Approximate values from a learned model for known or invented materials (not simulated directly).

Calculations on UCl3F (C2/m) (at 300 K) with ML-r²SCAN+rVV10 yield an isotopically pure lattice thermal conductivity of 1.70 W m⁻¹ K⁻¹.

With ML-r²SCAN+rVV10, we obtain for K$_{2}$ZnCl$_{4}$ (Pna2$_{1}$, no. 33) a modulus of elasticity in shear of 7.7 GPa.